Estimates, from a fitted model

For each compound: ML-estimated incompressibility [gigapascals]; ML-estimated Debye temperature [kelvin]
Ba0.3Eu0.7O, 90 320
Pd4TaMg, 170 290
trisilver phosphide (Ag3P), 80 200
Te0.94S0.06, 20 150
Ta0.95P0.05N0.927, 330 470
K6Si2CN6, 45 340
Nb4GdS8, 100 360
TiMnMo2, 210 410
barium nitride (Ba3N2) [Ia-3, No. 206], 39 170
Cr0.97Ni0.03Sb2, 80 280
CuLiO2, 70 460
Li6BaO4, 72 560
Sb2TeF, 38 170
Ca0.16Zn0.84O, 120 390
InV, 110 330
Si3B2H18, 7.7 290